Estimates from a network trained on simulations for known or invented materials:

At the ML-r2SCAN with HSE06's shift level, amorphous Sb13Ge5Se63Te19 (remark: a learned potential made the glass; this method failed a lab check) shows an estimated Tauc gap of 1.03 eV.

According to ML-r2SCAN+rVV10, As2 K1 Rb1 Zn2 [#164] (evaluated at temperature T = 300 K) has an isotopically pure lattice thermal conductivity of 3.4 W/(m K).

According to ML-DFT-PBEsol, a (113)-oriented surface of Mn2 Ni1 Zr3 [#123] has a surface energy of 2.21 J/m2.

According to ML-DFT (r2SCAN), TlPb3HfNb3O13 [R3] has a hole mass of 1.26 m_e.

At the ML-hybrid DFT (HSE06) level, Cu2 Ga1 I3 [#63] shows an estimated band gap of 2.65 eV.

At the ML-hybrid DFT (HSE06) level, amorphous Ge0.88Al0.12O1.225N0.476 (remark: a learned potential made the glass) shows an estimated gap with tail states of 3.59 eV.

At the ML-r2SCAN with HSE06 band edges level, H_i in ordered Cd0.75Zn0.25S [#215] (Δμ at the growth limit of lowest defect ΔHf) (remark: further charges may be stable) shows a formation energy with Fermi level in mid gap of 1.25 eV.

At the ML-r2SCAN+rVV10 level, the (0001) surface of Sb2GeO4 [R-3m] shows an ionization energy of 4.94 eV.

At the ML-r2SCAN with HSE06 band edges level, the O-terminated diamond(100)–Na interface (remark: this method failed a lab check) shows an electron barrier of 4.10 eV.

At the ML-DFT (r2SCAN) level, amorphous 69.1SiO2-24.5ZnO-6.4Ga2O3 (mol%) (remark: a learned potential made the glass) shows a static dielectric constant of 5.78.

At the ML-r2SCAN+rVV10 level, Ni(111)/HfSe2 monolayer shows a unrelaxed work of separation of 1.13 J/m².

According to ML-DFT (r2SCAN), Au1 B1 Se2 [#166] (evaluated at temperature T = 300 K) has an isotopically pure lattice thermal conductivity of 4.6 W/(m K).

According to ML-BEEF-vdW, on RPBE's structures, a (111)-oriented surface of Ge1 Ni3 [#59] has an adsorption energy of S by BEEF-vdW of -1.62 eV.

At the ML model of the study of a defect (r2SCAN+rVV10, against HSE06's band edges) level, H_i in ordered In0.75Al0.25Sb [#215] (remark: further charges may be stable) shows a defect's formation energy in mid-gap, under the growth that favours it of 1.87 eV.

At the ML-DFT-PBEsol level, Ca4 N1 Pt1 [#15] shows a phonon-limited resistivity at 300 K of 31.4 μΩ cm.

At the ML-r2SCAN+rVV10 and HSE06 level, Cs1 Fe1 S2 [#71] shows a static dielectric constant of 7.3.

According to ML-DFT (r2SCAN), KMg2BiTe [Pnma] has a mean linear thermal expansion at 300 K of 18.9 ppm/K.

At the ML-r2SCAN+U level, Ba1 Fe8 O24 Sr7 [#221] (remark: without LO-TO splitting) shows a highest zone-center phonon frequency of 610 cm-1.

At the ML-HSE06+SOC level, AlGaN (Al content 68.75%)/In0.125Al0.125Ga0.75N on a (0001) ZnO substrate (remark: this method failed a lab check) shows a hole barrier from the first layer into the second of -0.32 eV.

At the ML-r2SCAN+rVV10 level, amorphous 63.9TiO2-26.5Al2O3-9.5La2O3 (mol%) (remark: a learned potential made the glass) shows a Young's modulus of 124 GPa.

According to ML-DFT (r2SCAN), a (10-2)-oriented surface of Ca3 Co1 Zn1 [#11] has a work function of 2.71 eV.

At the ML-hybrid DFT (HSE06) level, Cu3 Mg1 Sr3 [#63] shows an estimated band gap of 0.00 eV.

At the ML-r2SCAN+U level, GeAl2PbO6 [P1] shows a formation energy of -2.51 eV/atom.

At the ML model of a learned potential level, amorphous Si13Sb8As8Te71 shows a density of 5.20 g/cm³.